Machine-learning estimates for known or invented materials (not calculations).

ML-HSE06 with spin–orbit coupling run on Al0.0625Ga0.9375As0.4375Sb0.5625/Ga0.4375In0.5625As, coherently strained to (001)-oriented GaAs (remark: this method failed a lab check) finished: conduction-band edge of In0.5625Ga0.4375As above that of Al0.0625Ga0.9375As0.4375Sb0.5625 = -0.62 eV
ML-r2SCAN meta-GGA run on SrZr6SnS2 (001) surface (space group No. 115) finished: vacuum work function = 2.08 eV
ML-r2SCAN+rVV10 with HSE06 band edges run on cubic AlSb(110)/orthorhombic Sr3P4(010) junction finished: valence-band edge of AlSb above that of Sr3P4 = 0.16 eV
ML-r2SCAN meta-GGA run on Cs2LiLa(BO3)2 (space group No. 57) finished: shear modulus = 22.8 GPa
ML-r2SCAN meta-GGA run on Sr2Be3Fe2B2O11 (space group P-1) finished: high-frequency dielectric constant ε_∞ (r2SCAN) = 3.58
ML-r2SCAN meta-GGA run on La4V9Ag6Pd2Pt3 (space group No. 191) finished: ħω_p = 1.85 eV
ML-r2SCAN meta-GGA run on Cu2GaBS4 (space group I-4) finished: direction-averaged phonon thermal conductivity of the isotopically pure crystal at 300 K from the Boltzmann transport equation with r2SCAN = 7.6 W/m-K
ML-r2SCAN with HSE06's shift run on melt-quenched amorphous Te0.44As0.4Sb0.16 (remark: a learned potential made the glass; this method failed a lab check) finished: predicted Tauc gap = 0.63 eV
ML-r2SCAN, quasi-harmonic to first order run on RbAc(SO4)2 (space group No. 2) finished: average linear CTE at 300 K (r2SCAN) = 17.2 ppm/°C
ML-r2SCAN meta-GGA run on K2Rb3ZrHPdSe4 (space group Pbcn) finished: ΔH_f = -1.22 eV/atom
ML-r2SCAN meta-GGA run on BaCa2(GeS3)2F2 (111) surface (space group No. 63), from the bulk band edges finished: ionization potential (IP) = 6.03 eV
ML-HSE06 hybrid DFT run on K6Mn2MoBr17Cl (space group No. 2) finished: predicted band-gap energy = 0.72 eV